Machine-learning estimates, not calculations

GaN (gallium nitride), Li–Y complex (Li_Ga–Y_Ga)
functional: ML-estimated HSE06 hybrid DFT
binding energy (positive if they attract) (between neutral defects): 0.35 eV

α-quartz SiO2 (space group P3221), Hf on Si's site next to P on O's site
functional: estimated HSE06 hybrid DFT
binding energy (positive if they attract) (Hf_Si(0) + P_O(-1) → Hf_Si–P_O(-1)): 0.41 eV

baddeleyite (zirconia), Be–Lu complex (Be_Zr–Lu_Zr)
functional: estimated HSE06 hybrid DFT
binding energy (positive if they attract) (between neutral defects): 1.33 eV

monoclinic hafnium oxide (space group P2_1/c), Al–Li complex (Al_Hf–Li_Hf)
functional: estimated HSE06 hybrid DFT
binding energy (positive if they attract) (Al_Hf(0) + Li_Hf(0) → Al_Hf–Li_Hf(0)): 1.38 eV